# Learned estimates of DFT results for known or invented materials

Task: estimate the ML-r²SCAN+rVV10 result for amorphous ITZO (In:Zn:Sn = 91:5:4) (remark: a learned potential made the glass).
Answer: Young's modulus 109 GPa

Q: What does ML-r²SCAN+rVV10 give for Hg₆Sr₃Cs₆Se₄S₈ in P1̄, triclinic?
A: The CBM effective mass is 0.37 m0.

Task: estimate the ML model of a learned potential result for amorphous aluminum lanthanum titanium oxide (Al₀.₄₇La₀.₃Ti₀.₂₃O₁.₆₁₅).
Answer: mass density ρ_m 4.46 g/cm3

Q: What does ML-r2SCAN give for Bi₂YbO₄Br in P4/mmm, tetragonal?
A: The predicted band gap E_g is 0.68 eV.

Task: estimate the ML-r²SCAN+U and HSE06 result for NiW₂O₇ (nickel tungsten oxide) in P2₁, monoclinic.
Answer: high-frequency dielectric constant 4.74

Task: estimate the ML-r2SCAN result for V_S× in Al₂MnSe₃S in P1, triclinic (S-rich conditions).
Answer: formation energy 3.89 eV

Q: What does ML-r2SCAN give for Sn₂ZnAlMn₃Mg₂ in P6₃/mmc, hexagonal?
A: The predicted band gap E_g is 0.00 eV.

Q: What does ML-r2SCAN give for Zr₆AlMoN₂ (zirconium aluminum molybdenum nitride) in P4₁, tetragonal?
A: The plasma frequency is 2.32 eV.

Task: estimate the ML model of a learned potential result for amorphous Te-Se-Ge-Ga (31 at.% Se, 10 at.% Ge and 9 at.% Ga, balance Te).
Answer: mass density ρ_m 5.05 g/cm3

Q: What does ML-r2SCAN give for Zn2Cr4Ge3Ir5 in Cmmm?
A: The shear modulus μ is 90 GPa.

Task: estimate the ML model of a dielectric-dependent hybrid + SOC result for LaAl0.75In0.25O3/Ba0.5Sr0.5TiO3 on BaHf0.25Ti0.75O3(001) (remark: this method failed a lab check).
Answer: valence-band offset (LaAl₀.₇₅In₀.₂₅O₃ minus Ba₀.₅Sr₀.₅TiO₃) -0.33 eV

Task: estimate the ML-HSE06+D3 result for CaWS₄ (calcium tungsten sulfide) in I4₁/a, tetragonal.
Answer: ΔE_f -1.06 eV atom⁻¹

Q: What does ML-r²SCAN+rVV10 give for the Pt₃Sn (111)/BaSO₄ (001) (baryte structure) interface (remark: this method failed a lab check)?
A: The interfacial cleavage energy is 0.52 J/m².

Task: estimate the ML-r²SCAN+rVV10 result for amorphous Ba-H-B-N (27 at.% H, 12 at.% B and 5 at.% N, balance Ba, 1.908 g/cm3) (remark: a learned potential made the glass).
Answer: Young's modulus 23.2 GPa

Q: What does ML-r2SCAN give for a neutral N vacancy in Y2Lu4HfZr2N9 in Amm2 (N-rich)?
A: The formation energy is 4.29 eV.

Q: What does ML-r2SCAN give for intermetallic HfGa₃Al₂ in Cmmm, orthorhombic?
A: The bulk modulus B_0 is 99 GPa.

Q: What does ML-r2SCAN give for intermetallic MoAg₄₀Au₁₅(102̄) surface in P1, triclinic?
A: The surface energy γ is 0.97 J/m².

Task: estimate the ML-r²SCAN+rVV10 with HSE06 band edges result for cubic SrCl₂ (111) on orthorhombic Sb₂S₃ (100).
Answer: valence-band offset (SrCl₂ minus Sb₂S₃) -2.12 eV

Q: What does ML-r2SCAN give for a crystalline W₃ZrN₄ gate electrode on a-ZrO₂, interfacial oxygen 7 nm⁻² (remark: a learned potential made the glass; this method failed a lab check)?
A: The effective metal work function is 4.69 eV.

Task: estimate the ML-r2SCAN result for NH₄FeMo₂O₈(100) surface in Pnma, orthorhombic.
Answer: surface energy γ 0.31 J/m²

Task: estimate the ML-PBEsol result for Pt₄Be₁₈Fe₂TiSc in I4/mcm, tetragonal.
Answer: predicted band gap E_g 0.00 eV

Task: estimate the ML-HSE06 + SOC result for the interface of Al₀.₈₇₅Ga₀.₁₂₅As₀.₈₇₅Sb₀.₁₂₅ with Zn₀.₃₁₂₅Cd₀.₆₈₇₅S₀.₉₃₇₅Se₀.₀₆₂₅ on GaAs(001) (remark: this method failed a lab check).
Answer: valence-band offset (Al₀.₈₇₅Ga₀.₁₂₅As₀.₈₇₅Sb₀.₁₂₅ minus Zn₀.₃₁₂₅Cd₀.₆₈₇₅S₀.₉₃₇₅Se₀.₀₆₂₅) 1.31 eV

Task: estimate the ML-r²SCAN+rVV10 result for I-42d CuAlSe2(101) on P63/mmc BN(0001) (remark: this method failed a lab check).
Answer: work of separation (WoS) 0.21 J/m²

Q: What does ML-r2SCAN give for intermetallic NaCaMg in Cmcm, orthorhombic?
A: The bulk modulus B_0 is 16.9 GPa.